Task: estimate the ML-r²SCAN+rVV10 result for the interface between Pd(111) and rock salt-type SrO(001) (remark: this method failed a lab check).
Answer: work of separation 1.14 J/m²

Task: estimate the ML-r²SCAN+rVV10 result for the interface between Zr(0001) and MoSi-terminated W5Si3-type Mo5Si3(110) (remark: this method failed a lab check).
Answer: work of separation 4.28 J/m²